At the ML-r2SCAN+rVV10 level, CuCeK5AtI8Br2 [No. 146] shows a distance to the next valence band of its spin of 0.004 eV. According to ML-DFT-r2SCAN, the Y-Co-Pd compound Y4Co3Pd [No. 25] has an elastic constant (C44) of 29.5 GPa. According to ML-DFT-r2SCAN, yttrium gallium selenide (Y3GaSe2) [No. 11] has a wavelength (dip in reflectance) of 460 nm. At the ML-DFT-r2SCAN level, SrMn2Ni2 [I4/mmm] shows an interband ε2 (1.5 eV) of 19.9. At the ML-DFT-r2SCAN level, the Ca-Mn compound Ca4Mn [No. 221] shows an absorption of a small sphere in water (700 to 1350 nm) of 6.79 μm²/μm³. According to ML-DFT-r2SCAN, the Ca-Mg-Cu compound Ca4Mg3Cu [No. 123] has a daylight through a 10 nm film of 44.3 %. According to ML-DFT-r2SCAN, ZrSr7Ge6O21 [No. 148] has a hole mass (along c) of 4.5 m_e. At the ML-r2SCAN with HSE06's shift level, amorphous Ga84Zr9In7 oxide (remark: a learned potential made the glass; this method failed a lab check) shows a refractive index at 633 nm of 1.930.